Estimates, from a fitted model

For each compound: ML-estimated volume per atom [Å³]; ML-estimated ΔH_f [eV/atom]
SrTb4AlGaO10 13.54, -3.52
K2CdSiO4 15.53, -2.33
Au0.95Ir0.05 16.82, 0.07
Y4Ga20Ni11 15.22, -0.53
K2Mo3SO13 15.11, -1.96
Ti5Al3N 14.84, -0.77
LiCsCrS4 26.5, -1.02
BaNaYGe3O9 14.94, -2.58
EuSn2 28.3, -0.66
YbTlP2S7 24.1, -0.82
Co3Pt 12.25, -0.11
InAg5 17.67, -0.04
C9H10Br3N0.92Fe0.08O 12.47, -0.17
Cs2AgBiF2.2I3.8 34.4, -1.47
Eu2CaScO4 14.67, -3.31
NaZr2Co0.25Cu0.75F11 (C2/m, no. 12) 14.13, -3.46